ML estimates for possibly hypothetical materials.

Crystal	Symmetry	System	Method	Remark	Result
Ca₄CeGeO₈	I4mm	-	ML-r²SCAN	-	G-modulus 59 GPa
amorphous 75.2B₂O₃-15.2Y₂O₃-9.5SiO₂ (mol%)	-	-	ML-r2SCAN with HSE06's shift	a learned potential made the glass; this method failed a lab check	predicted Tauc gap 6.98 eV
cubic LiCl(100)/orthorhombic CsPbBr₃(010)	-	-	ML-r2SCAN+rVV10 with HSE06 band edges	-	hole barrier from the film into the substrate -2.21 eV
Zr₃AuO	I4/mcm	-	ML-r²SCAN	-	ħω_p 2.82 eV
EuGeTeO₆	I4/mmm	-	ML-r²SCAN	-	B0 143 GPa
Zn₄Cd₃Si₃O₁₃	P-43n	(1 1 0) surface	ML-r²SCAN	-	E_vac − E_VBM 6.79 eV
Sc₃Hf₈WN₁₂	C2/m	-	ML-r²SCAN	-	enthalpy of formation -1.87 eV/atom
Nb₅Ni₄P₄	I4/m	neutral Ni monovacancy, nickel chemical potential at its upper limit	ML-r²SCAN	-	E_form 1.14 eV